Approximate values: calculated results with some random noise added.

System: the Al0.5Ga0.5As/GaAs(001) interface; functional: approximate r²SCAN; valence-band edge of Al0.5Ga0.5As above that of GaAs: about -0.21 eV.
What does approximate r2SCAN+rVV10 with HSE06 band edges give for the valence-band edge of LaAsTe above that of As2Te3 of Pnma LaAsTe(100) on C2/m As2Te3(100)? about 0.63 eV.
Within approximate r²SCAN, the energy of the highest-lying transition state in which the impurity atom moves for Zn migration by the vacancy mechanism in Au (Fm-3m, fcc, on Au's site, paired with a vacancy of Au) comes to 0.09 eV.
The migration energy barrier Em parallel to the (0 0 1) plane for migration of the B interstitial in bulk 2H-WSe2 (P63/mmc, hexagonal, +1 charge state), according to approximate r²SCAN, is about 0.95 eV.
At the approximate HSE06 level, the migration barrier in all three dimensions for diffusion of Zn-site Cd via Zn vacancies in zinc telluride (ZnTe) (-2 charge state) is about 1.6 eV.
